Approximate values from a learned model (not calculations)

ML-r²SCAN run on (001)-oriented CaHf10N surface (space group P4/nmm) finished: work function Φ = 2.58 eV
ML-r²SCAN+rVV10 with HSE06 band edges run on WC(11-20) contact to monoclinic HfZrO4(102) [ferroelectric hafnia (210)] (remark: this method failed a lab check) finished: electron barrier height = 1.70 eV
ML-r²SCAN with hybrid band edges run on amorphous Ti0.9Zr0.1O1.71N0.19 on 4H-SiC (remark: a learned potential made the glass; this method failed a lab check) finished: conduction band offset (CBO, Ti0.9Zr0.1O1.71N0.19 minus 4H-SiC) = -0.61 eV
an ML model of a learned potential run on melt-quenched amorphous SiTeS (atomic ratio Si:Te:S = 21:35:44) finished: density (d) = 3.22 g/cm^3
ML-r²SCAN+rVV10 run on Rb3Ca2US6 (space group C2/m) finished: estimated bandgap energy = 1.54 eV
ML-r²SCAN+rVV10 with HSE06 band edges run on P42/mnm FeF2(001) on P42/mnm SnO2(100) finished: valence band step from SnO2 to FeF2 = 1.86 eV
ML-r²SCAN run on interface between Ru and AlAs(001) finished: interfacial energy = 1.42 J m-2
ML-r²SCAN run on MoTi7(CO3)16 (space group P-1), (011) surface finished: ionization potential (IP) = 6.58 eV
ML-r²SCAN run on Sc3Cu4Ge2 (space group Cmmm) finished: estimated bandgap energy = 0.00 eV
ML-r²SCAN+rVV10 with HSE06 band edges run on Pd2Si(11-21) contact to ZnF2(110) (remark: this method failed a lab check) finished: electron barrier height = 1.52 eV
ML-r²SCAN+rVV10 run on Pnma YCuS2(100) on Fm-3m SrF2(111) (remark: this method failed a lab check) finished: W_sep = 0.67 J m-2
ML-r²SCAN with HSE06 band edges run on BaCuSF (space group P4/nmm), Cu-on-Ba antisite defect, at the defect's most favorable μ limit (remark: further charges may be stable) finished: defect formation energy E^f for a mid-gap Fermi level = 0.93 eV